Estimated by a model fitted to DFT

rock-salt TaC, vacancy-mediated Zr_Ta (V_Ta partner) by ML-predicted r2SCAN → migration enthalpy 4.95 eV
cubic BN, Ge_i in the 0 charge state by estimated HSE06 → kinetic barrier to long-range diffusion 1.76 eV
monoclinic ZrO2, Pt_int carrying total charge +4 by ML-predicted HSE06 → activation energy for migration 3.47 eV
Cu2O, interstitial P atom [-1], cuprite by estimated r2SCAN → rate-limiting migration barrier 0.75 eV
Al2O3 (R-3c), migration of interstitial tantalum, corundum, charge +3 by surrogate r2SCAN → diffusion barrier 3.48 eV
SiC (F-43m), In on the Si site paired with a Si vacancy in the +1 charge state, 3C by surrogate HSE06 → migration enthalpy 7.36 eV
Si (Fd-3m), vacancy-mediated Se diffusion, diamond-cubic, on Si's site, paired with a vacancy of Si, charge -1 by ML-predicted r2SCAN → hopping barrier for long-range diffusion 1.72 eV
CdTe, Ru_i, q = +2, zinc-blende by estimated HSE06 → kinetic barrier to long-range diffusion 1 eV